Estimates, from a fitted model

# ML-estimated highest phonon frequency [meV]; ML-estimated bulk modulus B [gigapascals]; ML-estimated Debye temperature [K]; ML-estimated average volume per atom [Å³]
Ga₃O₆Sb: 106, 94, 398, 12.7
NbTe₂Br₆: 34.6, 13.1, 128, 33
NaC₈: 197, 99, 604, 10.6
Cr₀.₉₁V₀.₃Te₂: 32.1, 42.3, 192, 24
SrCaZr₂N₄: 80.4, 159, 576, 13.9
NaTi: 36.2, 21.0, 233, 27
CsI₅Pd₂ (I4/mcm, tetragonal): 25.4, 12.1, 101, 38
Cs₂F₂Se₇: 47.2, 12.2, 132, 30
RbSi2Au: 65.8, 32.7, 203, 28
Er₀.₁₃Sb₁.₈₇Se₃: 27.5, 33.3, 181, 27
GdP₂: 51.3, 81, 345, 20
Cs₂Ge₀.₉₇Cu₀.₀₃Cl₆: 43.0, 10.7, 137, 30
Cs₂PdAs₂: 37.3, 18.5, 135, 34
Cs₂IrC₂: 217, 33.8, 167, 28
CuGd₂S₄: 43.3, 75, 273, 21
Mo0.24Ti1.76S4: 49.3, 49.6, 334, 18.9
CoPO₃: 139, 89, 486, 11.2
La₁₀Au₅Br₄: 17.1, 56, 160, 29
VK(PSe₃)₂: 61.7, 20.7, 161, 26
Hg₃Ru: 24.6, 82, 161, 20
CsH₃Ir₃RuO₁₀: 196, 105, 299, 11.6
AgBiAs₂Se₆: 31.5, 35.6, 174, 25
KTe4NO3F22: 132, 14.4, 190, 15.3
KNa₄GeN₃: 85.2, 52, 399, 15.5